Within ML-r2SCAN, a neutral carbon-site vacancy in Zr₁₁C₈ in C2/m, No. 12 (C-rich) is found to have a defect formation energy of 2.14 eV.
A neutral nitrogen-site vacancy in C₁₁H₉Cl₂NO₅ in P-1, No. 2 (N-rich) was studied in ML-r2SCAN+rVV10, where its defect formation energy equals 1.72 eV.
A neutral selenium-site vacancy in Hg₂Zn₄Mg₃Te₆Se₃ in R-3, No. 148 (Se-rich) was studied in ML-HSE06, where its defect formation energy equals 2.64 eV.
Within ML-r2SCAN, a neutral Sr vacancy in Sr2PtSn6 in Cmce (Sr-rich) is found to have a defect formation energy of 3.11 eV.
Within ML-r2SCAN, a neutral oxygen-site vacancy in CaV₂O₆ (calcium metavanadate) in C2/m, No. 12 (O-rich) is found to have a defect formation energy of 3.91 eV.
Within ML-r2SCAN+U, a neutral oxygen-site vacancy in Np₅Mn₃Li₄O₁₆ in Cm, No. 8 (O-rich) is found to have a defect formation energy of 5.06 eV.
A neutral oxygen-site vacancy in Al₂Ru₃MnZr₆O₂ in R-3m, No. 166 (O-rich) was studied in ML-r2SCAN, where its defect formation energy equals 5.79 eV.
Within ML-r2SCAN, a neutral nitrogen-site vacancy in ordered Al₀.₈₇₅In₀.₁₂₅N in Cm, No. 8 (N-rich) is found to have a defect formation energy of 4.48 eV.